Machine-learning estimates, not calculations

estimated HSE06 gives In on Al's site next to Mg on Al's site in α-Al2O3 (remark: shallow levels aren't counted) a thermodynamic charge transition level (+2/+1) from the valence band of 0.05 eV.
surrogate HSE06 gives a complex of the Zr_In substitutional defect and the Ni_i defect at nearest-neighbour separation in bixbyite In2O3 (remark: shallow levels aren't counted) a +3/+2 charge-state transition energy above the VBM of 1.69 eV.
ML-estimated HSE06 predicts that the first-neighbour pair formed by the Na-on-Ge substitution and a single Mg atom replacing Ge in tetragonal GeO2 has a stabilization energy of the pair in Mg_Ge(0) + Na_Ge(0) → Mg_Ge–Na_Ge(0) of 1.96 eV.
ML-estimated HSE06 predicts that Be substituting for C paired with substitutional In on the C sublattice in C in Fd-3m (remark: shallow levels aren't counted) has a thermodynamic 0/-1 level above the valence band of 2.3 eV.